## Ir(111) on Si2N2O(010) (sinoite structure)
ML-r2SCAN+rVV10 with HSE06 band edges results
Schottky barrier Φn: 4.55 eV

## largely disordered PdTi on amorphous HfO2 with 7 O/nm² between them
ML-r²SCAN results
remark: a learned potential made the glass; this method failed a lab check
WF_eff: 4.01 eV

## Rb5GeSb3 (space group Pnma), (001) surface, from the bulk band edges
ML-HSE results
IP: 2.47 eV

## Sb2SiO5 (space group P21), Sb migration by the vacancy mechanism, charge: 2, path: the easiest
ML-HSE06 on a learned potential's paths results
diffusion barrier: 1.22 eV

## TlZnUTe3 (space group Cmcm)
ML-r2SCAN+rVV10 results
enthalpy of formation: -0.74 eV/atom

## SrCaNi3 (space group P-3m1)
ML-r2SCAN+rVV10 results
bulk modulus B0: 42.1 GPa

## LiZnAlS3 (space group Cc)
ML-r²SCAN results
enthalpy of formation: -1.29 eV/atom

## SrH2(011) grown on tetragonal BaTiO3(210), fit 2
ML-r2SCAN+rVV10 with HSE06 band edges results
barrier height for holes going from the film to the substrate: 0.77 eV

## Ca4La3Ir2Au3 (space group C2/m)
ML-r²SCAN results
plasma frequency ωp: 2.33 eV

## monolayer GaTe on Ag(111)
ML-r2SCAN+rVV10 with HSE06 band edges results
remark: this method failed a lab check
Schottky barrier Φn: 0.42 eV

## film of Al3Sc(111) on LiTaO3(10−10) (lithium niobate type)
ML-r2SCAN+rVV10 results
remark: this method failed a lab check
interface separation energy: 1.21 J/m2

## HgWSe2 (space group P-6m2), v_Se^0, Se-rich
ML-r2SCAN+rVV10 results
formation energy E_f: 3.13 eV

## amorphous silicon-selenium-sulfur (24 at.% Si, 47 at.% Se and 29 at.% S)
ML-r2SCAN+D3 results
remark: a learned potential made the glass
formation energy per atom (ΔEf): -0.35 eV/atom

## ErAs in contact with GaN(10-10)
ML-r2SCAN with HSE06 band edges results
remark: this method failed a lab check; 4f levels left out
Schottky barrier Φn: 1.00 eV

## Ta7Mn7B6 (space group I4/mmm)
ML-r²SCAN results
enthalpy of formation: -0.49 eV/atom

## Ag2BeSiO4 (010) (space group P1), from the bulk band edges
ML-HSE results
IP: 6.67 eV